| Crystal | Symmetry | Case | Theory | Remark | Result |
|---|---|---|---|---|---|
| Na1 Sb2 Te4 | P-1, #2 | - | ML-r²SCAN+rVV10 | without LO-TO splitting | maximum zone-center phonon frequency (no LO-TO splitting) 189 cm-1 |
| Ti7SnO16 | P21/m | (101) surface, from the bulk band edges | ML-HSE | - | ionization potential 8.63 eV |
| silver tetrafluoroaurate (100) (I4/mcm) covered by cadmium selenide (110) (F-43m) | - | - | ML-r²SCAN+rVV10 with HSE06 band edges | - | valence-band edge of the film above that of the substrate 1.16 eV |
| Zr2Sn9PbO24 | Pmma | - | ML-r²SCAN | - | shear modulus μ 95 GPa |
| Mg2 O3 Zn1 | P-3m1, #164 | Tb(Zn) defect | ML-r²SCAN with HSE06 band edges | further charges may be stable; 4f levels left out | E(+1/0) - E_VBM 4.99 eV |
| lanthanum monosulfide/silicon(100) interface | - | - | ML-r²SCAN | - | interface energy 0.95 J/m² |
| Mg2 Sr8 Zn1 | C2/m, #12 | - | ML-r²SCAN | - | incompressibility 15.4 GPa |
| Ti28Al9Ir3 | Immm | - | ML-r²SCAN+rVV10 | - | shear modulus μ 64 GPa |
| Ge3 O8 Ti1 | Immm, #71 | temperature: 300 | ML-r²SCAN | - | isotope-pure κph at T = 300 K, averaged over directions (BTE, r2SCAN) 22.5 W/(m K) |
| Ca2 Ge3 O8 | C2/m, #12 | F(O) defect, under the most favorable growth conditions for the defect | ML-r²SCAN with HSE06 band edges | further charges may be stable | defect formation energy with EF halfway between the VBM and CBM 0.13 eV |
| nickel titanate (0001) (R-3) grown on aluminum phosphide (110) (F-43m) | - | - | ML-r²SCAN+rVV10 | this method failed a lab check | interface separation energy 1.19 J/m² |
| TiAl-ended Ti3AlC(111) covered by iridium(111) | - | - | ML-r²SCAN+rVV10 | this method failed a lab check | work of interfacial separation per unit area 6.18 J/m² |
| rhenium diboride/aluminum phosphide (001) interface | - | - | ML-r²SCAN | - | interface energy 2.77 J/m² |
| Sc3Pd2Pt2 | C2/m | - | ML-r²SCAN | - | formation enthalpy -1.08 eV atom⁻¹ |
| Al3 Ca1 Pd2 | I4/mmm, #139 | - | ML-r²SCAN | - | formation enthalpy -0.73 eV atom⁻¹ |
| ScNiGa2 on Ge(111) | - | - | ML-r²SCAN with HSE06 band edges | this method failed a lab check | electron injection barrier 0.38 eV |
| sodium sulfide (111) (Fm-3m) grown on tellurium dioxide (100) (P41212) | - | - | ML-r²SCAN+rVV10 | this method failed a lab check | interface separation energy 0.73 J/m² |
| glassy Co29Fe54Sc17 | - | - | ML-r²SCAN | a learned potential made the glass; the modulus is about 15% above a fully relaxed glass's | Young's modulus of elasticity 119 GPa |
| Ag1 Al2 Ba1 | R-3m, #166 | - | ML-r²SCAN | - | plasma frequency 4.15 eV |
| tetragonal zirconia-structured zirconia(101) covered by beryllium(0001) | - | - | ML-r²SCAN+rVV10 with HSE06 band edges | - | electron injection barrier 1.59 eV |
| Ca3 Mg2 O5 | P-1, #2 | - | ML-r²SCAN+U | - | hole effective mass 2.26 m₀ |
| Hf2 Tb1 Zr1 | Fm-3m, #225 | - | ML-r²SCAN, quasi-harmonic to first order | - | mean linear thermal expansion coefficient at 300 K from r2SCAN 8.3 ppm/K |
| zirconium silicate (101) covered by platinum(001) | - | - | ML-r²SCAN+rVV10 | this method failed a lab check | work of interfacial separation per unit area 1.55 J/m² |
| Pm-3m Pd3Sn(100) on Pm-3m SrTiO3(100) | - | - | ML-r²SCAN+rVV10 | this method failed a lab check | interface separation energy 1.64 J/m² |
| Cs2 Mo1 O4 | Pnma, #62 | - | ML-r²SCAN+U+rVV10 | - | incompressibility 26.1 GPa |
| Au4 C12 P6 Se1 | I-43m, #217 | - | ML-r²SCAN | - | average electron effective mass 0.50 m₀ |
| N1 O1 Zr4 | P21/c, #14 | - | ML-r²SCAN | - | plasma frequency 2.89 eV |
| As5 Ba8 F1(101) surface | I-4, #82 | from the bulk band edges | ML-HSE | - | ionization potential 2.93 eV |
| Hf2 Os1 Re1 | Fm-3m, #225 | - | ML-r²SCAN | - | formation enthalpy -0.56 eV atom⁻¹ |
| HfSi | P213 | (210) surface | ML-GGA-PBEsol | - | workfunction 4.12 eV |
| O2 Pb1 Sr1(102) surface | P-421m, #113 | - | ML-r²SCAN | - | specific surface energy 0.49 J/m² |
| La2Si2O7 | P-1 | - | ML-r²SCAN | without LO-TO splitting | maximum zone-center phonon frequency (no LO-TO splitting) 1029 cm-1 |